Neural-network predictions for real and hypothetical materials:

1. K₃BS₃ in Pnma, S self-interstitial, in the growth that favours it most: ML-r2SCAN with HSE06 band edges (remark: further charges may be stable) defect formation energy with EF halfway between the VBM and CBM 0.62 eV